Estimated by a model fitted to DFT

film of Al(100) [Fm-3m] on NiSi2(111) [Fm-3m] / estimated r²SCAN+rVV10 / work of separation per unit area 1.72 J/m2
film of Gd2BiO2(001) [I4/mmm] on SiTe2(0001) [P-3m1] / estimated r²SCAN+rVV10 / work of separation per unit area 2.35 J/m2